Surrogate-model predictions for materials that may not exist.

| formula | symmetry | theory | result |
|---|---|---|---|
| tetragonal Bi2 Ca1 Cd1 Cs2 | #115 | ML-r2SCAN+rVV10 and r2SCAN | highest polar longitudinal frequency 181 cm-1 |
| orthorhombic K3 N1 O3 W1 | #31 | ML-r2SCAN shifted to the HSE06 gap | onset of direct absorption at 1 per μm 5.12 eV |
| monoclinic Ba2 S2 Se2 Si1 | #11 | ML-r2SCAN+rVV10 | distance to the next valence band 0.097 eV |
| triclinic Ag2 Ge20 H40 N4 | #2 | ML-r2SCAN+rVV10 | elastic constant (C12) 9 GPa |
| monoclinic Ag1 Au7 Bi2 P2 | #12 | ML-r2SCAN | sunlight absorbed by an opaque piece 33.7 % |
| SrZnNiF6 | P-31c | ML-r2SCAN+U | log moment slope with log volume -0.02 |
| GaPaCl6 | C2/m | ML-r2SCAN+rVV10 shifted to the HSE06 gap | refractive index at 589 nm 2.02 |
| monoclinic N6 Sr5 Ti2 | #15 | ML-r2SCAN shifted to the HSE06 gap | birefringence at 589 nm 0.090 |